Estimates from a network trained on simulations for known or invented materials (not calculations):

crystal; symmetry; case; theory; remark; result
film of a-Be2Tm2O5 on 1L MoS2; -; -; ML-r2SCAN with hybrid band edges; "a learned potential made the glass; this method failed a lab check; 4f levels left out"; CBO (insulator relative to the semiconductor) 3.55 eV
rhombohedral Li4TaV3O12; R3; vacancy-mediated Li self-diffusion, ion charge: 1, path: the easiest; ML-r2SCAN on a learned potential's paths; -; migration energy 1.01 eV